Rough figures, taken from calculations and perturbed at random.

The value we adopt for the approximate PBE0 transition level above valence band (0/-1) of a vacancy of F next to a vacancy of F in CaF2 (Fm-3m) is about 9.1 eV.
Our approximate r²SCAN estimate of the segregation energy (from the interior of In0.5Ga0.5As) for boron incorporated on aluminum, gallium or indium sites at the interface between In0.5Al0.5As and the In0.5Ga0.5As(001) substrate (1.44×10¹⁴ per cm²) is about -0.01 eV.
If approximate r²SCAN+rVV10 with HSE06 band edges is used for monolayer α-In2Se3 (octahedral In down) on Pt(100) (remark: the sheet didn't stay whole; this method failed a lab check: a barrier's change between two contacts, against spectra), the resulting hole barrier is 1.15 eV.
The approximate HSE06 data give the binding energy (positive if they attract) (between neutral defects) for a titanium-for-silicon substitution next to a sulfur-for-carbon substitution in 4H-carborundum as 2.2 eV.
Here the segregation energy from the bulk for B_Si at the a-Ti0.50Si0.50/Si contact (plane 3, site 2, 4 Si neighbours, sample 1) is given by approximate HSE06 with spin–orbit coupling as about -1.24 eV.
As for Cu as an interstitial at the interface of In0.5Ga0.5As on InP(001) (0.72×10¹⁴ per cm²), the segregation energy (from the interior of In0.5Ga0.5As) with approximate r²SCAN comes out at about 0.0 eV.
When a zirconium-for-aluminum substitution next to a gallium-for-aluminum substitution in alpha-aluminium oxide (remark: some electrons of Ga_Al–Zr_Al(-2) may be the host's own) is treated with approximate HSE06, the transition level below conduction band (-1/-2) is about 0.31 eV.
Note that the approximate HSE06 with spin–orbit coupling hole barrier from the first layer into the second for the junction between Al0.1875Ga0.8125As and In0.5625Al0.4375As (substrate: In0.25Ga0.75As(001)) is 0.09 eV.
We consider H_i at the Si0.5Ge0.5/Si(111) heterointerface (1.95×10¹⁴ per cm²) (remark: the alloy is an ordered stand-in), for which the approximate r²SCAN segregation energy (from the interior of Si) is 0.0 eV.
Evaluating the hole barrier from the first layer into the second for the junction between In0.375Ga0.625As and InAs0.0625P0.9375 (substrate: In0.375Ga0.625As(110)) with approximate HSE06 with spin–orbit coupling gives about 0.47 eV.
